Output of a DFT surrogate for possibly hypothetical materials (not simulated directly):

Calculations on SrK₂Cl₄ (#55) with ML-r²SCAN+rVV10 (remark: without LO-TO splitting) yield a highest phonon wavenumber at q = 0 (without LO–TO splitting) of 224 cm^-1.